Estimates, from a fitted model

Columns: ML-estimated bulk modulus [GPa]; ML-estimated formation enthalpy [eV per atom]; ML-estimated atomic volume Ω [Å³]; ML-estimated Debye characteristic temperature [K]
Ba2HS4Y | 45.6 -2.02 24.9 249
Mg(ClO3)2 | 21.3 -0.68 14.12 315
LuCu3 | 103 -0.23 15.44 253
Ba3Cr2O12Si3 | 109 -3.11 13.69 456
BiI0.8Al0.2 | 23.7 -0.36 38.5 111
Ho0.8Mg0.2H1.88 [Fm-3m] | 78 -0.63 11.23 405
GaNa | 31.5 -0.17 21.8 262
EuSi | 54 -0.72 25.3 275
FeO3V | 173 -2.12 10.12 512
BiSe2 | 34.5 -0.26 27.4 150
AsPSe4 | 16.9 -0.13 26.7 163
LiB0.95Fe0.05Si2O6 [C2/c] | 91 -2.92 10.31 688
N5Nb6Ta2 | 286 -1.04 12.42 464
Mn2Sn3Bi4Se14 | 39.4 -0.45 26.6 180
Ho2Se3 | 60 -2.10 27.1 228
Al2Ge3O12Zn3 [Ia-3d] | 171 -2.35 10.07 588
NiO3Zr | 185 -2.72 10.94 559
BeCoO2 | 176 -2.14 8.96 670
Ga2Mn [Cmcm] | 78 -0.18 15.66 368
As7Cs10EuFe4 | 18.3 -0.58 36.6 131
AlO6Y3 | 157 -3.84 13.15 535
Fe2Sn10Tm | 70 -0.18 22.6 235
O9Si3SrTi | 119 -3.23 12.69 598
P5O6 | 15.7 -1.86 15.58 316